## Cu2MnO4 (No. 88)
ML-r²SCAN results
electron mass m* in the basal (ab) plane: 2.60 m_e